Machine-learning estimates, not calculations

ferroelectric orthorhombic HfO2, Re atom occupying a Hf site next to a missing Hf atom
functional: ML-estimated HSE06
remark: shallow levels aren't counted
location of ε(+1/-1) above the valence band edge: 1.34 eV

4H-SiC, B on C's site next to interstitial Fe
functional: ML-HSE06
remark: shallow levels aren't counted
+1/0 charge-state transition energy above the VBM: 1.23 eV